Estimates for ideal, clean interfaces

the cubic YH2 (111)/hexagonal Sr (10-10) interface was studied in surrogate r2SCAN+rVV10, where its W_sep equals 0.75 J/m^2.
the NaCl-type NdS (100)/monoclinic BiSe2 (100) interface was studied in surrogate r2SCAN+rVV10 (remark: this method failed a lab check: work of separation), where its W_sep equals 1.23 J/m^2.
the cubic YZn (110)/scheelite CaWO4 (001) interface was studied in surrogate r2SCAN+rVV10 (remark: this method failed a lab check: work of separation), where its W_sep equals 1.23 J/m^2.
Pm-3m ThRh3(100) on P63/mmc Ti3Al(0001) was studied in surrogate r2SCAN+rVV10, where its W_sep equals 5.68 J/m^2.
the tetragonal W5Si3 (101)/hexagonal MoS2 (0001) interface was studied in surrogate r2SCAN+rVV10 (remark: this method failed a lab check: work of separation), where its W_sep equals 1.06 J/m^2.
Within surrogate r2SCAN+rVV10, the tetragonal SrHBr (001)/tetragonal Sr3Ti2O7 (001) interface is found to have a W_sep of 0.26 J/m^2.
the tetragonal FePd (101)/orthorhombic YSi (010) interface was studied in surrogate r2SCAN+rVV10, where its W_sep equals 2.59 J/m^2.
a film of Y (0001) on TaN-terminated ε-TaN-type TaN (11−21) was studied in surrogate r2SCAN+rVV10 (remark: this method has passed no lab check, and failed one on pairs that react), where its W_sep equals 3.25 J/m^2.
Within surrogate r2SCAN+rVV10, the rhombohedral Bi2Te3 (0001)/rhombohedral NaErS2 (0001) interface is found to have a W_sep of 0.26 J/m^2.
the cubic YB12 (110)/cubic MgPd (110) interface was studied in surrogate r2SCAN+rVV10, where its W_sep equals 2.89 J/m^2.
Al(001) on SnO(001) (litharge structure) was studied in surrogate r2SCAN+rVV10 (remark: this method failed a lab check: a work of adhesion's change between two substrates), where its W_sep equals 0.55 J/m^2.
the hexagonal NiAs (10-10)/cubic ThN (100) interface was studied in surrogate r2SCAN+rVV10, where its W_sep equals 2.29 J/m^2.